Estimates from a network trained on simulations for possibly hypothetical materials (not first-principles results).

* a-SiO2/a-HfO2 (oxide layer: 75% Mo + 25% B): ML-DFT (r2SCAN) (remark: a learned potential made the glass; this method failed a lab check; the HfO2 is largely crystalline) change in threshold voltage -0.229 V
* single-layer Bi2Te3 supported on PdTe2: ML-r²SCAN+rVV10 work of adhesion W_adh for rigid separation 0.30 J/m2
* Sb3H10Cl2N2Pd in Pbcm: ML-hybrid DFT (HSE06) estimated E_gap 0.44 eV
* P63/mmc Nb2AlC(0001) on P63/mmc Ru(10-11), fit 4: ML-r²SCAN+rVV10 (remark: this method failed a lab check) W_sep 6.11 J/m2